Estimated by a model fitted to DFT

1. NbSi<sub>2</sub> (11−21)/Mg (0001) interface: estimated r2SCAN+rVV10 (remark: this method has passed no lab check, and failed one on pairs that react) work of separation 2 J m⁻²
2. cubic Al (111) grown on hexagonal HfB<sub>2</sub> (10-11): estimated r2SCAN+rVV10 work of separation 2.63 J m⁻²
3. P-3m1 La2O3(0001) on P63/mmc MnTe(10-12): estimated r2SCAN+rVV10 work of separation 0.86 J m⁻²
4. Im-3m Li(110) on Fd-3m LaRh2(110): estimated r2SCAN+rVV10 work of separation 1.98 J m⁻²